# Values estimated by a neural network for possibly hypothetical materials (not calculations)

ML-r2SCAN gives Au₆MnPd₂ in C2/m an intraband plasma frequency of 5.25 eV.